* hexagonal La2Th2Zn2GaIr2 (space group P-62m, no. 189): ML-DFT (r2SCAN) interband part of Im ε(ω) at a photon energy of 1.25 eV 34.7
* monoclinic La6As2Se3O (space group C2/m, no. 12): ML-r2SCAN+rVV10 ρλ product along the least favorable axis 37.1 ×10⁻¹⁶ Ω m²
* monoclinic Rb3Li3SeS2O12 (space group P2_1/c, no. 14): ML-DFT (r2SCAN) me* along c 0.83 mₑ
* Re6ZnAl2 (space group I4/mmm): ML-DFT (r2SCAN) largest gap in the vibrational density of states (VDOS) 30 cm⁻¹